Values estimated by a neural network for known or invented materials (not simulated directly).

La7V3Co2Cl2 [P63/mcm] by ML-r2SCAN => rms Fermi velocity 1.75 ×10⁵ m/s
Y6MnSn2S14 [P3], vacancy on the tin sublattice by ML-HSE06 (remark: further charges may be stable) => transition level below conduction band (0/-1) 1.45 eV
Sm3ZnSiS7 [P63] by ML-r2SCAN => hole mass (in the ab plane) 2.48 m_e
Mg3RhAg2In3 [P-62m] by ML-r2SCAN => resistivity times mean free path along worst axis 18.4 ×10⁻¹⁶ Ω m²
YAuPd5 [P4/mmm] by ML-r2SCAN => daylight through a 10 nm film 26.1 %
LaLuO3(001) deposited on cubic CdS(110) by ML-r2SCAN+rVV10 with HSE06 band edges => conduction offset (film less substrate) 3.80 eV
Zr4NiFe [I422] by ML-r2SCAN => transverse sound speed 1.67 km/s
AgBa2Cu3S5 [C2/m] by ML-r2SCAN shifted to the HSE06 gap => estimated onset above band gap 0.245 eV
Y3Sc3Si7Rh15 [R3m] by ML-r2SCAN => magnetic moment 0.000 μB/atom
Cs2SnCl6 [Fm-3m] by ML-r2SCAN+rVV10 => widest phonon gap 56 cm-1
AlIn4Ag5P2Se8S6 [P4/nmm] by ML-HSE06 => estimated band gap with spin-orbit coupling 1.16 eV
Zr3Cu4 [I4/mmm] by ML-r2SCAN => permittivity at 633 nm (ε1) 5.3
Rb4TlI5 [Immm] by ML-r2SCAN with spin–orbit coupling => r2SCAN gap with the coupling 3.26 eV
Na3BI6 [C2/m], at T = 300 K by ML-r2SCAN => tunnelling percent of conductivity 33.5
Li2Ta3V3Zn2O18 [P212121] by ML-r2SCAN => bulk over shear modulus 2.21
sodium orthoniobate [C2/c] by ML-r2SCAN => isochoric specific heat at 298 K 0.717 J/(g K)
Ga3SbSe2 [I4/mmm] by ML-r2SCAN+rVV10 => lowest plasmon 16.8 eV
K2NaY4AgF16 [Cmcm] by ML-HSE06 => birefringence 0.010
Na4Zn6GeIr2O15 [C2/m] by ML-r2SCAN => distance to the next conduction band of its spin 0.04 eV
Sr3Y6CrSiSn2Ru2 [P4/mmm] by ML-r2SCAN => density 5.26 g/cm³
Zn2TeS [P3m1] by ML-r2SCAN+rVV10 and r2SCAN => largest longitudinal g 29 mV m/N
spinel Y2ZnSe4 by ML-r2SCAN => highest longitudinal phonon frequency at gamma 247 cm-1
CaZnGe6Ru [I-42m] by ML-r2SCAN => colour CIELAB (L*) 79.9
La2Ru2Ge3 [P-1] by ML-r2SCAN => magnetic moment 0.000 μB/atom
Cmc21 Zn2PN3(100) on R-3m RbDyS2(0001) by ML-r2SCAN+rVV10 => shortest distance across 3.09 Å
Ca3La3MgTe8 [R-3m] by ML-r2SCAN+rVV10 => interband ε2 (0.75 eV) 0.288
Ca2CdTeS4 [I-42m] by ML-r2SCAN => largest thickness coupling k2 3.44 %
GaAs0.1875P0.8125/GaAs, coherently strained to (001)-oriented Si0.25Ge0.75 by ML-HSE06 with spin–orbit coupling => estimated second layer's gap 1.27 eV
Ba3InSe4Cl [I4/mcm], at T = 300 K by ML-r2SCAN+rVV10 => lattice thermal conductivity 0.57 W/(m K)
Nb12IrCu3 [Pmmm] by ML-r2SCAN => unscreened plasma energy of free electrons 3.04 eV
PuSc7In14Ir9 [Cmcm] by ML-r2SCAN => resistivity times mean free path 34.6 ×10⁻¹⁶ Ω m²
Ba5As3H [P63/mcm] by ML-r2SCAN with spin–orbit coupling => r2SCAN gap with the coupling 0.94 eV